Neural-network predictions (not first-principles results):

We ran ML-r²SCAN on Al12Mn3Si (space group Cmc21) and found that its E_f is -0.1 eV atom⁻¹.
When the YAlO3/PbTi0.75Ge0.25O3 heterojunction grown on CaZr0.75Ti0.25O3(001) is calculated with an ML model of a dielectric-dependent hybrid with spin–orbit coupling (remark: this method failed a lab check), the CBM of PbTi0.75Ge0.25O3 relative to YAlO3 is -3.1 eV.
When a pair of Ta_Se and Se_Ta antisite defects in Se3Ta2 (space group P21/m) (charge: 0) is calculated with ML-r²SCAN, the E_f (close antisite pair) is 6.3 eV.
When Cr4SnTe8 (space group R-3m) is calculated with ML-r²SCAN, the plasma frequency is 2.1 eV.
When the β-Al1.5In0.5O3/β-AlIn0.25Ga0.75O3 heterojunction grown on β-Ga2O3(001) is calculated with an ML model of a dielectric-dependent hybrid with spin–orbit coupling (remark: this method failed a lab check), the CBM of β-AlIn0.25Ga0.75O3 relative to β-Al1.5In0.5O3 is -0.3 eV.
When Ca2Cl6Zn (space group P21/c) is calculated with ML-r²SCAN+rVV10, the hole effective mass m_p* is 6 m_e.
When Ge2Pd2Pt(301) surface (space group I4/mmm) is calculated with ML-GGA-PBEsol, the electron work function is 4.9 eV.
We ran ML-r²SCAN on a-Si31.2Ta3.9O50.6N14.3 (remark: a learned potential made the glass) and found that its static relative permittivity ε_r is 5.8.